Estimates, from a fitted model

For each compound: ML-estimated thermal conductivity [W/(m K)]; ML-estimated energy of formation [eV/atom]
barium nitride: 1.12 -0.67
Cu$_{0.97}$Cr$_{0.03}$P$_{2}$O$_{6}$: 4.50 -2.1
PtCu$_{2}$Cl$_{2}$O$_{3}$: 4.30 -0.71
NdSe2: 3.15 -1.8
CuCr$_{1.65}$Al$_{0.35}$S$_{4}$: 1.96 -0.8
Y2S5O13: 2.30 -2.0
MgTi$_{0.2}$Ge$_{0.8}$Te$_{3}$: 0.68 -0.57
antifluorite N$_{2}$H$_{8}$TeBr$_{6}$: 0.79 -0.35